A fitted model's guesses for real and hypothetical materials.

## Hf4GeFe7 in Pm
ML-r2SCAN results
ρ0λ along the best axis: 21.4 ×10⁻¹⁶ Ω m²

## ScAlZn4Pt5Au5 in P-31m
ML-r2SCAN results
ρ0λ along the best axis: 12.2 ×10⁻¹⁶ Ω m²